Estimated by a model fitted to DFT

ML-estimated r²SCAN+rVV10 gives Fd-3m YRh2(110) on Pnma PtSi(101) a work of separation of 3.6 J/m².
ML-estimated r²SCAN+rVV10 gives Fm-3m VH2(110) on P63/mmc AuSn(10-11) a work of separation of 1.8 J/m².
ML-estimated r²SCAN+rVV10 gives the SiC2N4(100) [Pn-3m]/AgCd2GaS4(100) [Pmn21] interface a work of separation of 1.3 J/m².
ML-estimated r²SCAN+rVV10 gives Ce(001) on VC(110) (rock salt structure) (remark: this method has passed no lab check, and failed one on pairs that react) a work of separation of 4.5 J/m².
ML-estimated r²SCAN+rVV10 gives the Ta5B6(010) [Cmmm]/YbPd(110) [Pm-3m] interface a work of separation of 3.7 J/m².
ML-estimated r²SCAN+rVV10 gives the Ti5Si3(0001) [P63/mcm]/SrTiN2(001) [P4/nmm] interface (remark: this method failed a lab check: work of separation) a work of separation of 1.8 J/m².
ML-estimated r²SCAN+rVV10 gives Al(111) bonded to CoSi2(111) (remark: this method has passed no lab check, and failed one on pairs that react) a work of separation of 2.3 J/m².
ML-estimated r²SCAN+rVV10 predicts that the PrCd(111) [Pm-3m]/GaN(10-10) [P63mc] interface (remark: this method failed a lab check: work of separation) has a work of separation of 2.3 J/m².
ML-estimated r²SCAN+rVV10 gives the Cu(111) [Fm-3m]/Ca(110) [Fm-3m] interface a work of separation of 2 J/m².
ML-estimated r²SCAN+rVV10 predicts that the NbRh3(110) [Pm-3m]/Ni3S2(10-11) [R32] interface has a work of separation of 2.9 J/m².
ML-estimated r²SCAN+rVV10 gives the TaSe3(001) [P21/m]/BiOI(001) [P4/nmm] interface (remark: this method failed a lab check: work of separation) a work of separation of 0.2 J/m².
ML-estimated r²SCAN+rVV10 gives the Si2N2O(110) [Cmc21]/CdP2(010) [Pna21] interface a work of separation of 1 J/m².
ML-estimated r²SCAN+rVV10 predicts that the Si3Ge(112) [P-4m2] [diamond structure (110)]/Cu3TaS4(110) [P-43m] interface has a work of separation of 1.2 J/m².
ML-estimated r²SCAN+rVV10 predicts that Pnma PtGe(011) on Pnma Cr3C(011) has a work of separation of 3.3 J/m².
ML-estimated r²SCAN+rVV10 predicts that C2221 BaNb2O6(001) on P21/c TaON(111) has a work of separation of 1.8 J/m².
ML-estimated r²SCAN+rVV10 gives the NbB2(0001) [P6/mmm]/AgInSe2(103) [I-42d] interface (remark: this method failed a lab check: work of separation) a work of separation of 3 J/m².